Surrogate-model predictions

ML-estimated HSE06 run on 2H-aluminum nitride, carbon–carbon complex (C_Al–C_N) finished: binding energy for Fermi level in the middle of the gap (isolated defects minus complex) = 2.55 eV
ML-HSE06 run on 4H-SiC (P63mc), Re on Si's site next to vanadium (V, which isn't a vacancy) on Si's site finished: binding energy for (Re_Si-vanadium_Si)⁺³ from Re_Si⁺² + vanadium_Si⁺¹ (isolated defects minus complex) = -0.49 eV
surrogate HSE06 run on alpha-quartz silica (P3₂21), beryllium–gallium complex (Be_Si–Ga_Si) finished: binding energy for Fermi level at the valence band maximum (isolated defects minus complex) = 1.27 eV
estimated HSE06 run on sinoite (disilicon dinitride oxide), arsenic–yttrium complex (As_N–Y_Si) finished: binding energy for (As_N-Y_Si)⁺² from As_N⁺¹ + Y_Si⁺¹ (isolated defects minus complex) = 2.33 eV